- Sb(0001) coating on LaOCl(001): ML-r2SCAN+rVV10 (remark: this method failed a lab check) work of separation 0.2 J m-2